Estimates, from a fitted model

Columns: ML-estimated bandgap [electron volts]; ML-estimated bulk modulus B [gigapascals]; ML-estimated mean atomic volume [Å³]
Cu₂ZnSn₀.₄₅Si₀.₅₅S₄ 2.1 80 18.98
Ba₅La₀.₉₆Gd₀.₀₄O₆ 3.1 78 20.3
LiZr2BiO6 3.4 120 12.91
Cu₂.₉₅Mn₀.₀₅NO₀.₃₉₆ [No. 221] 1.5 120 12.61
Rb₂Sn₀.₈₉In₀.₁₁I₅.₈₉ 1.3 11 43.0
LiEu0.92Ba0.08PS4 2.5 33 22.6
GaCu₀.₉Ag₀.₁S₂ 2.4 90 18.99
B₀.₉₂O₀.₀₈ 2.6 210 7.34